Estimates for ideal, clean interfaces

{"compound": "Pm-3m LaSn3(110) on Pnma Co2Si(100)", "method": "estimated r2SCAN+rVV10", "work of separation [J/m²]": 3.09}
{"compound": "film of MnIr (110) on Ba2CaWO6 (110)", "method": "estimated r2SCAN+rVV10", "remark": "this method failed a lab check: work of separation", "work of separation [J/m²]": 1.78}
{"compound": "Pm-3m LaZn(110) on Cmcm VB(010)", "method": "estimated r2SCAN+rVV10", "work of separation [J/m²]": 3.26}
{"compound": "Bi (0001) on top of Ca-terminated CaTiO3 (010)", "method": "estimated r2SCAN+rVV10", "remark": "this method failed a lab check: a work of adhesion's change between two substrates", "work of separation [J/m²]": 0.39}
{"compound": "film of MgAg (111) on NaCl (100)", "method": "estimated r2SCAN+rVV10", "remark": "this method failed a lab check: work of separation", "work of separation [J/m²]": 0.41}
{"compound": "film of LaZn (110) on cubic LaAlO3 (110)", "method": "estimated r2SCAN+rVV10", "remark": "this method failed a lab check: work of separation", "work of separation [J/m²]": 2.19}
{"compound": "P63/mmc Zr(10-10) on P-3m1 PtS2(0001)", "method": "estimated r2SCAN+rVV10", "remark": "this method failed a lab check: work of separation", "work of separation [J/m²]": 2.98}
{"compound": "film of Ti3InN (100) on BiInO3 (110)", "method": "estimated r2SCAN+rVV10", "remark": "this method failed a lab check: work of separation", "work of separation [J/m²]": 2.33}
{"compound": "film of NbC (100) on cubic ZrO2 (111)", "method": "estimated r2SCAN+rVV10", "remark": "this method failed a lab check: work of separation", "work of separation [J/m²]": 1.24}
{"compound": "film of V8N (100) on Ag (110)", "method": "estimated r2SCAN+rVV10", "work of separation [J/m²]": 2.92}
{"compound": "P4/mmm PdHg(101) on F-43m BN(110)", "method": "estimated r2SCAN+rVV10", "remark": "this method failed a lab check: work of separation", "work of separation [J/m²]": 0.66}
{"compound": "Immm V3B4(001) on Fm-3m BaS(100)", "method": "estimated r2SCAN+rVV10", "remark": "this method failed a lab check: work of separation", "work of separation [J/m²]": 1.25}
{"compound": "NiAl (110) on top of Sn-terminated Ti2SnC (0001)", "method": "estimated r2SCAN+rVV10", "remark": "this method has passed no lab check, and failed one on pairs that react", "work of separation [J/m²]": 2.06}
{"compound": "film of Pt (110) on PtIn2 (110)", "method": "estimated r2SCAN+rVV10", "work of separation [J/m²]": 3.26}
{"compound": "film of VS4 (11-1) on TiS2 (0001)", "method": "estimated r2SCAN+rVV10", "work of separation [J/m²]": 0.31}
{"compound": "Imma BaAg2(011) on R-3m RbDyO2(0001)", "method": "estimated r2SCAN+rVV10", "remark": "this method failed a lab check: work of separation", "work of separation [J/m²]": 0.27}
{"compound": "film of cubic C (100) on SrSe (100)", "method": "estimated r2SCAN+rVV10", "work of separation [J/m²]": 0.94}
{"compound": "film of Ti2O3 (0001) on Ni3Ge (111)", "method": "estimated r2SCAN+rVV10", "work of separation [J/m²]": 2.66}
{"compound": "C2/m TiO(20-1) on I-42d CuAlTe2(001)", "method": "estimated r2SCAN+rVV10", "remark": "this method failed a lab check: work of separation", "work of separation [J/m²]": 1.21}
{"compound": "Cmcm Pd3S(001) on Pbcn Mo2C(010)", "method": "estimated r2SCAN+rVV10", "work of separation [J/m²]": 3.52}
{"compound": "film of CuAl (001) on Mo2B (001)", "method": "estimated r2SCAN+rVV10", "work of separation [J/m²]": 4.26}
{"compound": "film of Mg3Sb2 (0001) on Sr2NBr (0001)", "method": "estimated r2SCAN+rVV10", "work of separation [J/m²]": 0.33}
{"compound": "film of ZrPtGe (100) on Nb3Au (110)", "method": "estimated r2SCAN+rVV10", "work of separation [J/m²]": 4.36}
{"compound": "film of ZrNi3 (10-11) on In (101)", "method": "estimated r2SCAN+rVV10", "work of separation [J/m²]": 3.2}